| Crystal | Space group | Method | Result |
|---|---|---|---|
| ordered K1.2Na0.8HfB2O6 | Pna2_1, orthorhombic | ML-r²SCAN | mh 9.1 mₑ |
| BaMnBi2O6 | P2/c, monoclinic | ML-r2SCAN+rVV10 | mh 3.04 mₑ |
| Fr3GaAl2O6 | C2/m, monoclinic | ML-r²SCAN | mh 3.5 mₑ |
| Ca2FeV3O11 | P-1 | ML-r2SCAN+U | mh 10.9 mₑ |
| SnYAuS3 | Cmcm, orthorhombic | ML-r²SCAN | mh 0.54 mₑ |
| Ni2Pt3O8 | P-1, triclinic | ML-r²SCAN | mh 3.20 mₑ |
| Rb2NbI4Cl2 | C2/m, monoclinic | ML-r2SCAN+rVV10 | mh 8.2 mₑ |
| C13H16N4PtS4 | P-1, triclinic | ML-r2SCAN+rVV10 | mh 6.2 mₑ |
| K3Sc3NpS8 | R-3m, rhombohedral | ML-r2SCAN+rVV10 | mh 9.4 mₑ |
| Ca7V3N9 | P21/m | ML-r²SCAN | mh 3.7 mₑ |
| MgCdTi2O6 | R3 | ML-r²SCAN | mh 3.17 mₑ |
| AgHfPS5 | P-1 | ML-r2SCAN+rVV10 | mh 2.37 mₑ |
| ZrSnO3 | R-3c, rhombohedral | ML-r2SCAN+rVV10 | mh 0.89 mₑ |
| CsAlTe2 | I4/mcm, tetragonal | ML-r2SCAN+rVV10 | mh 0.94 mₑ |
| Cu2Mn3GaO8 | P4_32_12, tetragonal | ML-r2SCAN+rVV10 | mh 4.4 mₑ |
| FeTiI6 | C2/c, monoclinic | ML-r2SCAN+U+rVV10 | mh 2.31 mₑ |
| NbBrCl3 | C2/m | ML-r2SCAN+rVV10, without spin-orbit coupling, averaged at 300 K, over all directions | ⟨mh*⟩ 14.2 mₑ |
| CsK3(NbO3)4 | R32 | ML-r²SCAN | mh 3.3 mₑ |
| Bi2MgPtO6 | P2_1/m, monoclinic | ML-r²SCAN | mh 1.71 mₑ |
| C11H12P4O8Be2 | P-1, triclinic | ML-r2SCAN+rVV10 | mh 7.8 mₑ |
| Na3Sr8Hf3Cu3Se12S5 | Cmcm, orthorhombic | ML-r2SCAN+rVV10, averaged at 300 K | ⟨mh*⟩ 1.27 mₑ |
| K2Rb4Y6Ir3O21 | C2 | ML-r²SCAN | mh 13.6 mₑ |
| C9H9Br5O3 | Cc | ML-r2SCAN+rVV10 | mh 7.8 mₑ |
| C7H5LaO7Se | P-1, triclinic | ML-r2SCAN+rVV10 | mh 6.3 mₑ |